Within ML-r²SCAN, Hf5Mg7Nb3InGa5 [No. 15] is found to have a ρ(300 K) of 62 μΩ-cm.
DyScRhGe [F-43m] was studied in ML-r²SCAN, where its ρ(300 K) equals 44.9 μΩ-cm.
Within ML-PBEsol, TbTaB4 [No. 55] is found to have a ρ(300 K) of 24.9 μΩ-cm.
Zn2In [No. 189] was studied in ML-PBEsol + spin-orbit coupling, where its ρ(300 K) equals 10.5 μΩ-cm.
Y8N7 [No. 225] was studied in ML-r²SCAN, where its ρ(300 K) equals 29.0 μΩ-cm.
Nb4GaB2P [No. 187] was studied in ML-r²SCAN, where its ρ(300 K) equals 29.5 μΩ-cm.
Within ML-PBEsol, AlB2 [No. 191] is found to have a ρ(300 K) of 3.41 μΩ-cm.
Within ML-r²SCAN, La9Gd3C4S8 [No. 194] is found to have a ρ(300 K) of 94 μΩ-cm.